Estimates for ideal, clean interfaces

- P-43m Cu3NbS4(110) on P6222 CrSi2(10-10): ML-predicted r²SCAN+rVV10 work of separation 1.75 J/m²
- Ba$_{5}$Nb$_{4}$O$_{15}$(0001)/Ba$_{3}$V$_{2}$O$_{8}$(0001): ML-predicted r²SCAN+rVV10 work of separation 1.53 J/m²